Estimates for ideal, clean interfaces

At the ML-predicted r2SCAN+rVV10 level, trigonal MgBr$_2$(0001) with a hexagonal ZnO(0001)A overlayer shows a work per unit area to separate the interface into two free surfaces of 0.6 J/m2.
At the ML-predicted r2SCAN+rVV10 level, fcc Ag(111) with a cubic MgAu(111) overlayer shows a work per unit area to separate the interface into two free surfaces of 2 J/m2.
At the ML-predicted r2SCAN+rVV10 level, rock-salt HoS(100) with a cubic CoAl(100) overlayer shows a work per unit area to separate the interface into two free surfaces of 3.1 J/m2.
According to ML-predicted r2SCAN+rVV10, orthorhombic Ba$_5$Sb$_4$(100) with a half-Heusler YPtSb(100) overlayer has a work per unit area to separate the interface into two free surfaces of 1.4 J/m2.
At the ML-predicted r2SCAN+rVV10 level, P4/mmm TiAl(101) on Pnma PtGe(011) shows a work per unit area to separate the interface into two free surfaces of 2.7 J/m2.
At the ML-predicted r2SCAN+rVV10 level, antifluorite Na$_2$Te(110) with a cubic ScB$_{12}$(110) overlayer (remark: this method failed a lab check: work of separation) shows a work per unit area to separate the interface into two free surfaces of 1.2 J/m2.
At the ML-predicted r2SCAN+rVV10 level, rutile RuO$_2$(101) with a cubic TiC(100) overlayer shows a work per unit area to separate the interface into two free surfaces of 2.1 J/m2.
According to ML-predicted r2SCAN+rVV10, P63/mmc ZrNi3(10-10) on P6/mmm YSi2(11-20) has a work per unit area to separate the interface into two free surfaces of 3.4 J/m2.
According to ML-predicted r2SCAN+rVV10, cubic ZnGa$_2$O$_4$(100) with a cubic LaSe(100) overlayer (remark: this method failed a lab check: work of separation) has a work per unit area to separate the interface into two free surfaces of 2.8 J/m2.
According to ML-predicted r2SCAN+rVV10, P63mc CdS(0001)B on P-3m1 CaCd2Sb2(0001) has a work per unit area to separate the interface into two free surfaces of 0.7 J/m2.
At the ML-predicted r2SCAN+rVV10 level, I4/mcm Hf2Si(101) on Pmn21 Cu2HgSiSe4(010) (remark: this method failed a lab check: work of separation) shows a work per unit area to separate the interface into two free surfaces of 2.4 J/m2.
At the ML-predicted r2SCAN+rVV10 level, F-43m GaP(110) on P-4m2 AlInP2(100) [zincblende (110)] shows a work per unit area to separate the interface into two free surfaces of 2.1 J/m2.
According to ML-predicted r2SCAN+rVV10, cubic Xe(110) with a hexagonal Ru(10-11) overlayer (remark: this method failed a lab check: work of separation) has a work per unit area to separate the interface into two free surfaces of 0.3 J/m2.
At the ML-predicted r2SCAN+rVV10 level, Pbcn V2C(010) on I4/mmm Li2CN2(101) (remark: this method failed a lab check: work of separation) shows a work per unit area to separate the interface into two free surfaces of 1.5 J/m2.
According to ML-predicted r2SCAN+rVV10, the interface between Pt$_3$Sn(111) and Al-terminated 211 MAX-type V$_2$AlC(0001) (remark: this method has passed no lab check, and failed one on pairs that react) has a reversible work per unit area to separate the interface into two free surfaces of 4.1 J/m2.
According to ML-predicted r2SCAN+rVV10, cubic Ca$_3$SnO(110) with a cubic LaPb$_3$(100) overlayer (remark: this method failed a lab check: work of separation) has a work per unit area to separate the interface into two free surfaces of 1 J/m2.
According to ML-predicted r2SCAN+rVV10, P-3m1 Ni2In3(0001) on I4/m Ti5Te4(100) has a work per unit area to separate the interface into two free surfaces of 1.1 J/m2.
At the ML-predicted r2SCAN+rVV10 level, cubic YSe(100) with an orthorhombic CoB(110) overlayer shows a work per unit area to separate the interface into two free surfaces of 2.5 J/m2.
At the ML-predicted r2SCAN+rVV10 level, cubic Li$_2$Te(111) with a β-PbF$_2$(111) overlayer shows a work per unit area to separate the interface into two free surfaces of 0.6 J/m2.
At the ML-predicted r2SCAN+rVV10 level, rhombohedral NiS(11-20) with a hexagonal Ta$_3$AlC$_2$(0001) overlayer shows a work per unit area to separate the interface into two free surfaces of 3.9 J/m2.
According to ML-predicted r2SCAN+rVV10, hexagonal LaSeF(0001) with a cubic CdSe(111)A overlayer has a work per unit area to separate the interface into two free surfaces of 1 J/m2.
According to ML-predicted r2SCAN+rVV10, rock-salt PaN(100) with a cubic RuAl(111) overlayer has a work per unit area to separate the interface into two free surfaces of 4.7 J/m2.
According to ML-predicted r2SCAN+rVV10, cubic KZnF$_3$(110) with a cubic GaAs(110) overlayer has a work per unit area to separate the interface into two free surfaces of 0.8 J/m2.
At the ML-predicted r2SCAN+rVV10 level, tetragonal FeGa$_3$(101) with a hexagonal VB$_2$(10-12) overlayer (remark: this method failed a lab check: work of separation) shows a work per unit area to separate the interface into two free surfaces of 4.3 J/m2.
According to ML-predicted r2SCAN+rVV10, I-4 ZnGa2Te4(100) on R-3m CuRhO2(10-11) has a work per unit area to separate the interface into two free surfaces of 1.4 J/m2.
According to ML-predicted r2SCAN+rVV10, rhombohedral RbLuO$_2$(10-14) with a fcc Ag(111) overlayer (remark: this method failed a lab check: work of separation) has a work per unit area to separate the interface into two free surfaces of 0.6 J/m2.
According to ML-predicted r2SCAN+rVV10, Pm-3m TaIr3(100) on F-43m CdSe(100) (remark: this method failed a lab check: work of separation) has a work per unit area to separate the interface into two free surfaces of 2.7 J/m2.
At the ML-predicted r2SCAN+rVV10 level, orthorhombic Ag$_2$BaSnS$_4$(001) with a cubic TaC(100) overlayer (remark: this method failed a lab check: work of separation) shows a work per unit area to separate the interface into two free surfaces of 0.9 J/m2.
At the ML-predicted r2SCAN+rVV10 level, InSe(0001) [P-6m2] with an orthorhombic Y$_3$Ge$_4$(001) overlayer (remark: this method failed a lab check: work of separation) shows a work per unit area to separate the interface into two free surfaces of 0.7 J/m2.
According to ML-predicted r2SCAN+rVV10, cubic ScPt$_3$(111) with a tetragonal W$_5$Si$_3$(101) overlayer has a work per unit area to separate the interface into two free surfaces of 4.2 J/m2.
At the ML-predicted r2SCAN+rVV10 level, cubic SiC$_2$N$_4$(110) with a tetragonal Zr$_5$Te$_4$(100) overlayer (remark: this method failed a lab check: work of separation) shows a work per unit area to separate the interface into two free surfaces of 0.7 J/m2.
At the ML-predicted r2SCAN+rVV10 level, orthorhombic V$_2$MoO$_8$(010) with a monoclinic NbTe$_2$(20-1) overlayer (remark: this method failed a lab check: work of separation) shows a work per unit area to separate the interface into two free surfaces of 0.4 J/m2.